These calculated values have been blurred a little, so none is exact

Compound & System & Method & Remark & Binding energy with pair and constituents neutral [eV] \\
\hline
wurtzite GaN & C_Ga-P_N pair & approximate HSE06 & C_Ga–P_N(+1) can rearrange into a lower defect; C_Ga–P_N can rearrange into a lower defect & 1.65 \\